# Predictions of a model fitted to DFT for materials that may not exist

ML-r2SCAN+rVV10 with HSE06 band edges gives the hafnium ditelluride/1L zirconium disulfide junction (remark: this method failed a lab check) an electron barrier of 0.26 eV.
ML-r2SCAN+rVV10 with HSE06 band edges gives the aluminum(110)/1L tin monoxide junction (remark: this method failed a lab check) an electron barrier of 1.63 eV.
ML-r2SCAN+rVV10 with HSE06 band edges gives monolayer PdSe2 on Cd(10-10) (remark: this method failed a lab check) an electron barrier of 0.66 eV.
ML-r2SCAN+rVV10 with HSE06 band edges predicts that the osmium(0001)/1L germanium selenide junction (remark: this method failed a lab check) has an electron barrier of 0.86 eV.
ML-r2SCAN+rVV10 with HSE06 band edges gives monolayer SnS2 on PdBi2 (remark: this method failed a lab check) an electron barrier of 0.17 eV.
ML-r2SCAN+rVV10 with HSE06 band edges gives the scandium(0001)/1L bismuth oxybromide junction (remark: this method failed a lab check) an electron barrier of -0.72 eV.
ML-r2SCAN+rVV10 with HSE06 band edges gives the palladium(111)/1L molybdenum disulfide junction (remark: this method failed a lab check) an electron barrier of 0.93 eV.
ML-r2SCAN+rVV10 with HSE06 band edges gives monolayer BiOBr on VSe2 (remark: this method failed a lab check) an electron barrier of 0.34 eV.
ML-r2SCAN+rVV10 with HSE06 band edges predicts that monolayer GaTe on Fe(110) (remark: this method failed a lab check) has an electron barrier of 0.63 eV.
ML-r2SCAN+rVV10 with HSE06 band edges gives the platinum(110)/1L phosphorene junction (remark: this method failed a lab check) an electron barrier of 0.42 eV.
ML-r2SCAN+rVV10 with HSE06 band edges predicts that the Ti$_{2}$CCl$_{2}$/1L α-In$_{2}$Se$_{3}$ (tetrahedral indium down) junction (remark: this method failed a lab check) has an electron barrier of 0.72 eV.
ML-r2SCAN+rVV10 with HSE06 band edges predicts that the titanium carbide (100)/1L bismuth oxybromide junction (remark: this method failed a lab check) has an electron barrier of -0.20 eV.
ML-r2SCAN+rVV10 with HSE06 band edges predicts that monolayer HfSe2 on VN(100) (remark: this method failed a lab check) has an electron barrier of 0.20 eV.
ML-r2SCAN+rVV10 with HSE06 band edges predicts that the tantalum carbide (100)/1L tin monosulfide junction (remark: this method failed a lab check) has an electron barrier of 0.54 eV.
ML-r2SCAN+rVV10 with HSE06 band edges gives monolayer ZrSe2 on IrTe2 (remark: this method failed a lab check) an electron barrier of 0.26 eV.
ML-r2SCAN+rVV10 with HSE06 band edges predicts that the tungsten(111)/1L arsenene junction (remark: this method failed a lab check) has an electron barrier of 1.19 eV.